Machine-learning estimates, not calculations

At the surrogate HSE06 level, Hf on the In site next to Na on the In site (Hf$_\text{In}$–Na$_\text{In}$) in bixbyite In$_{2}$O$_{3}$ (remark: shallow levels aren't counted) shows a charge-state transition level (−/0) referenced to the VBM of 0.69 eV.

According to ML-estimated HSE06, I on O's site next to a vacancy of Ti in anatase TiO2 [I41/amd] (remark: shallow levels aren't counted) has a charge-state transition level (−/+) referenced to the VBM of 1.93 eV.

According to estimated HSE06, Nb on the In site next to a P vacancy defect (Nb$_\text{In}$–Vac$_\text{P}$) in InP (indium phosphide) (remark: shallow levels aren't counted) has a charge-state transition level (2+/3+) referenced to the VBM of 0.21 eV.

At the ML-HSE06 level, In on the Al site next to Se on the O site (In$_\text{Al}$–Se$_\text{O}$) in θ-Al$_{2}$O$_{3}$ (remark: shallow levels aren't counted) shows a charge-state transition level (3+/4+) referenced to the VBM of 0.08 eV.

At the ML-estimated HSE06 level, Si on Al's site next to interstitial vanadium (V, which isn't a vacancy) in wurtzite AlN [P63mc] (remark: shallow levels aren't counted) shows a charge-state transition level (0/+) referenced to the VBM of 4.48 eV.

At the ML-HSE06 level, Mg on Si's site next to Te on Si's site in diamond cubic Si [Fd-3m] (remark: shallow levels aren't counted) shows a charge-state transition level (0/+) referenced to the VBM of 0.06 eV.

According to surrogate HSE06, Cd on the Si site next to Ga on the C site (Cd$_\text{Si}$–Ga$_\text{C}$) in 4H-SiC (remark: shallow levels aren't counted) has a charge-state transition level (2−/−) referenced to the VBM of 2.11 eV.

At the estimated HSE06 level, Na on the Ga site next to a Zn vacancy defect (Na$_\text{Ga}$–Vac$_\text{Zn}$) in InGaZnO$_{4}$ (indium gallium zinc oxide) [P2/m] (atomically ordered alloy) (remark: shallow levels aren't counted) shows a charge-state transition level (0/+) referenced to the VBM of 0.63 eV.